- ZnMgTe2 (#33), (120) surface plane: ML-r2SCAN+rVV10 surface energy γ 0.40 J m-2
- Y2O2Te (#139): ML-HSE ε_inf 6.09